Estimates for ideal, clean interfaces

Nb5Si3 (100) deposited on ScTaO4 (010)
functional: ML-r2SCAN+rVV10
remark: this method failed a lab check: work of separation
work of separation: 1.5 J/m²

P4/mmm NbRu(101) on Pnma Pt2Ge3(100)
functional: ML-r2SCAN+rVV10
work of separation: 3.6 J/m²

In (101) deposited on AuSn (0001)
functional: ML-r2SCAN+rVV10
work of separation: 1.9 J/m²

P63/mmc Be(0001) on P42/mnm MoO2(101)
functional: ML-r2SCAN+rVV10
work of separation: 2.7 J/m²